Estimates only: a machine-learned model predicted what each named method would give, and no value below is a calculation or measurement. Some random noise has been added.

The relaxed separation work (lower of the values for leaving the impurity on the film or on the substrate) obtained with ML-estimated r2SCAN for TiN(001) deposited over N at 14.0 atoms per nm² on N-terminated tungsten carbide-type TaN(10-12) (remark: not checked against measurements) is about 0.05 J/m^2.
ML-estimated r2SCAN interface segregation energy (referenced to the dopant inside the semiconductor, negative if the best interface site attracts it) for a single Be atom replacing Ge sitting between the PdGe (MnP type) film and the Ge(100) surface (remark: an idealized interface): -0.4 eV.
The interfacial segregation energy (energy at the preferred interface site, taking the semiconductor interior as zero) for the Zr_i defect at the interface between a-Ga0.9Al0.1O1.5 and Si(100) (remark: an idealized interface; a learned potential made the glass), according to ML-estimated r2SCAN, is -2.8 eV.
Q: What is the ML-estimated r2SCAN interfacial segregation energy for an extra C atom between lattice sites at the boundary between Si(110) and a film of Mo (remark: an idealized interface)? A: -2.32 eV.
The value we adopt for the ML-estimated HSE06 binding energy of the complex (neutral pair from neutral constituents, positive = bound) of the (Cu_i–Ni_Mo) defect complex in molybdenite (molybdenum disulphide) (P6_3/mmc) is 1.45 eV.
For reference, the ML-estimated HSE06 binding energy (positive if they attract) (between neutral defects) for Pt on Si's site next to interstitial S in diamond cubic Si (Fd-3m) is 1.2 eV.
We report the ML-estimated HSE06 binding energy Eb (positive means attraction) for neutral defects for the Si_{Ge}-Ru_{i} associate in rutile GeO2 (P42/mnm) as about 0.5 eV.
The entry for a W substitutional on Zn adjacent to a Cl substitutional on Te in cubic ZnTe (zinc telluride) (F-43m) records the ML-estimated HSE06 binding energy (positive if they attract) (between neutral defects) as -0.1 eV.
